Estimates for ideal, clean interfaces

Formula & Functional & Remark & Result \\
\hline
P-6m2 LiPd(10-10) on R-3m B6As(01-12) & ML-r²SCAN+rVV10 & this method failed a lab check: work of separation & work of interfacial separation 2.9 J m-2 \\
AlAs (110)/CdSnP$_{2}$ (110) & ML-r²SCAN+rVV10 & - & work of interfacial separation 1.8 J m-2 \\
Fm-3m Cu(111) on R-3m KPrS2(10-14) & ML-r²SCAN+rVV10 & this method failed a lab check: work of separation & work of interfacial separation 0.9 J m-2 \\
monoclinic MoTe$_{2}$ (001)/NbO (100) & ML-r²SCAN+rVV10 & - & work of interfacial separation 1.5 J m-2 \\
MoP (10$\bar{1}$0)/CuAlTe$_{2}$ (110) & ML-r²SCAN+rVV10 & this method failed a lab check: work of separation & work of interfacial separation 0.8 J m-2 \\
Pnma IrGe(001) on P-31m Ta2N(10-10) & ML-r²SCAN+rVV10 & - & work of interfacial separation 3.8 J m-2 \\
ScPtSb (110)/NaMgAs (001) & ML-r²SCAN+rVV10 & - & work of interfacial separation 0.7 J m-2 \\
SmRh (110)/YIr$_{2}$ (110) & ML-r²SCAN+rVV10 & - & work of interfacial separation 3.5 J m-2 \\
Al (100)/hexagonal MoS$_{2}$ (0001) & ML-r²SCAN+rVV10 & this method failed a lab check: work of separation & work of interfacial separation 0.4 J m-2 \\
I41md NbP(103) on I4/mcm Co2B(101) & ML-r²SCAN+rVV10 & - & work of interfacial separation 3.3 J m-2 \\
B-terminated AlB$_{2}$ (0001)/Ta (110) interface & ML-r²SCAN+rVV10 & this method has passed no lab check, and failed one on pairs that react & work of separation (WoS) 5.6 J m-2 \\
ScS (100)/NbP (001) & ML-r²SCAN+rVV10 & - & work of interfacial separation 2.2 J m-2 \\
Mg$_{2}$Ge (111)/MgAl$_{2}$O$_{4}$ (111) & ML-r²SCAN+rVV10 & - & work of interfacial separation 2.6 J m-2 \\
MgTiO$_{3}$ (0001)/Os (0001) interface & ML-r²SCAN+rVV10 & this method failed a lab check: a work of adhesion's change between two substrates & work of separation (WoS) 0.9 J m-2 \\
LaH$_{2}$ (110)/NbRu (111) & ML-r²SCAN+rVV10 & - & work of interfacial separation 2.7 J m-2 \\
Sc$_{3}$InN (100)/Hf$_{2}$Si (001) & ML-r²SCAN+rVV10 & - & work of interfacial separation 3.2 J m-2 \\